Sn$_{11}$H$_{17}$AtPd (P$\bar{1}$) / ML-r2SCAN+rVV10 / electron effective mass: 0.6 m_e
CuGaZnO$_4$ (Cmcm), $\mathrm{Co_{O}}$ defect / ML-DD-RSH-CAM (remark: further charges may be stable) / transition level above valence band (0/-1): 2.6 eV